{"formula": "Co with In in solid solution (450 K)", "xc": "ML-r2SCAN", "free energy of segregation to grain boundaries [eV]": -0.68}
{"formula": "Mn in W at 850 K", "xc": "ML-r2SCAN", "free energy of segregation to grain boundaries [eV]": -0.62}